Estimated by a model fitted to DFT

Ag on C's site next to interstitial N in 4H-SiC (P63mc) was studied in ML-HSE06 (remark: shallow levels aren't counted), where its transition level above valence band (-1/-2) equals 2.3 eV.